Machine-learning estimates for known or invented materials:

Sr3MgTe2Pb3 (P63/mcm), (0001) surface by ML-r2SCAN+rVV10 -> work function Φ 3.69 eV
ZrPuEu<sub>2</sub>I<sub>12</sub> (P2<sub>1</sub>/m), (30-1) facet by ML-r2SCAN+rVV10 -> work function Φ 5.35 eV
MoTa<sub>7</sub> (P4/mmm), (112) facet by ML-r2SCAN+rVV10 -> work function Φ 4.69 eV
LaCo2B2 (I4/mmm), (101) surface by ML-r2SCAN -> work function Φ 4.34 eV
CdNaAs (P-62m), (10-10) facet by ML-r2SCAN -> work function Φ 3.14 eV
Ir<sub>5</sub>BaB<sub>3</sub> (P-6m2), (11-21) facet by ML-r2SCAN -> work function Φ 3.83 eV
CaPd3S4 (Pm-3n), (210) surface by ML-r2SCAN -> work function Φ 5.00 eV
Rh<sub>35</sub>MoZn<sub>9</sub>Ti<sub>28</sub> (P31m), (0001) facet by ML-r2SCAN -> work function Φ 4.44 eV